## a-ZrO2 with a Sb3Al overlayer
ML-r²SCAN results
remark: a learned potential made the glass
unrelaxed interfacial separation energy per unit area: 1.38 J m-2

## Rb2GaIn5O10·4H2O (space group C2221, orthorhombic)
ML-r²SCAN results
me*: 0.34 m₀

## Mn5Te4 (space group I4/m, tetragonal), (110) surface
an ML model of the study of adsorption in HSE06+D4 (starting from r²SCAN's structures) results
ΔE_H* (HSE06+D4): 0.61 eV

## Th2TiBeGe3O (space group P21/m)
ML-r²SCAN results
r2SCAN plasma frequency: 1.62 eV